Machine-learning estimates, not calculations

Task: estimate the surrogate r2SCAN+rVV10 result for a film of ScPt3 (100) (Pm-3m) on CuTe (001) (Pmmn).
Answer: interfacial work of separation 1.8 J m⁻²

Task: estimate the surrogate r2SCAN+rVV10 result for Cmcm HfGe2(001) on C2/m CoGe(100).
Answer: interfacial work of separation 2.56 J m⁻²

Task: estimate the surrogate r2SCAN+rVV10 result for a film of ZnSb2O6 (100) (P42/mnm) on NaF (100) (Fm-3m).
Answer: interfacial work of separation 0.28 J m⁻²

Q: What does surrogate r2SCAN+rVV10 give for Au(111) on Al-ended Ti2AlC(0001) (211 MAX structure) (remark: this method has passed no lab check, and failed one on pairs that react)?
A: The interfacial work of separation is 3.05 J m⁻².